formula; symmetry; functional; average LO phonon energy [meV]
DyMg2NbO6; P21/c, #14; ML-DFT-r2SCAN; 70.7
AlF4H4N; P42/mbc, #135; ML-DFT-r2SCAN; 70.1
AlMgTaZn; Pmmn, #59; ML-DFT-r2SCAN; 38.1
K3Te4V; P-43m, #215; ML-DFT-r2SCAN; 13.1
Na3VO4; C2/c; ML-DFT-r2SCAN; 49.3
AgCd2GaS2Se2; Cm, #8; ML-r2SCAN+rVV10 and r2SCAN; 26.1
Al3Cd3O14Si2Ta; P-3m1, #164; ML-DFT-r2SCAN; 56.8
La9Y15ZrGe2O42; C2; ML-DFT-r2SCAN; 65.7
Bi2Te2S; R3m; ML-r2SCAN+rVV10 and r2SCAN; 18.0
As4GeIn2Mg; I-42m, #121; ML-DFT-r2SCAN; 30.1
F7GeLi3; Cm, #8; ML-DFT-r2SCAN; 63.0
löllingite (As2Fe); -; ML-DFT-r2SCAN; 41.1